# Estimates from a network trained on simulations for materials that may not exist

[ML-r2SCAN] rhombohedral LaAlSe₃ (R3m, no. 160): electronic permittivity by r2SCAN = 7.22
[ML-r2SCAN] trigonal ordered Cs₁.₅Na₀.₅HgCl₄ (P3̄m1, no. 164): electronic permittivity by r2SCAN = 2.71
[ML-HSE06] monoclinic AlMoO₃ (P2₁/c, no. 14): electronic permittivity = 4.40
[ML-r²SCAN+U and HSE06] triclinic Ge₂WF₈ (P1̄, no. 2): electronic permittivity = 2.74
[ML-r2SCAN] cubic Pb₂AlSbO₆ (Fm3̄m, no. 225): electronic permittivity by r2SCAN = 5.48
[ML-r²SCAN+U] orthorhombic NaNbTl₄MoO₈ (Pca2₁, no. 29): electronic permittivity = 4.39
[ML-r2SCAN] orthorhombic Cu₈CoV₇O₃₂ (Fmm2, no. 42): electronic permittivity by r2SCAN = 9.0
[ML-HSE06] orthorhombic Cs₂BaTe₂ (Ibam, no. 72): electronic permittivity = 3.66
[ML-HSE06] orthorhombic zinc orthosilicate (Zn₂SiO₄) (Imma, no. 74): electronic permittivity = 3.42
[ML-HSE06] monoclinic Ca₇MnFe₆F₃₄ (C2/m, no. 12): electronic permittivity = 2.24
[ML-r2SCAN] Ac2HgO4 (Pnma): electronic permittivity by r2SCAN = 4.02
[ML-HSE06] tetragonal Rb₃MgBr₅ (I4/mcm, no. 140): electronic permittivity = 2.64